Estimates for ideal, clean interfaces

## CoSi(110) [P2₁3] grown on Ta₅Ge₃(110) [I4/mcm]
estimated r²SCAN+rVV10 results
W_sep: 3.84 J/m^2